Estimates, from a fitted model

For each compound: ML-estimated Debye temperature [K]; ML-estimated modulus of compression [GPa]
Co₁.₂₁Pd₀.₀₄Ge: 410 170
orthorhombic CuSi (Pnma): 440 120
GdCrNi₄: 350 140
TaTe0.5Se1.5: 180 48
SrAl₉Ge₂: 370 68
Ge₇Mo₃: 510 160
FeYb₂Se₄: 200 59
LaNi₂B₂: 380 130
hexagonal Pt₇Zr₃ (P6₃/mmc): 280 210
Mn1.95Fe0.05GaC: 480 150
BaTe₁₃: 150 23
Cr₆Ni₆O: 470 200
PrGa2Os2 (I4/mmm): 250 140
Zn₈Cu₄.₅Pt₀.₅: 380 120
KZnBi: 170 26
monoclinic Ga₂Ge₃Li₂ (P2₁/c): 340 52